Crystal; Functional; Remark; Young's modulus [GPa]
a-In17Sb42Se35S6; ML-r²SCAN+rVV10; a learned potential made the glass; 29.7